A fitted model's guesses for known or invented materials

1. hexagonal Si3Sn6Ge2Se16 [P63/mmc, hexagonal], T = 300 K: ML-r2SCAN+rVV10 isotope-pure lattice thermal conductivity (LTC) 0.74 W/mK
2. orthorhombic Rb4Lu3IO2F14 [Pca21, orthorhombic]: ML-optB86b-vdW predicted bandgap energy 3.05 eV
3. rhombohedral IrPt2Ag(10-14) [R-3m, rhombohedral]: ML-DFT (r2SCAN) workfunction 5.21 eV
4. La3CuSnSe7 [P63], Sb on Sn's site: ML-hybrid DFT (HSE06) (remark: further charges may be stable) donor level (0/+1) above E_v 1.14 eV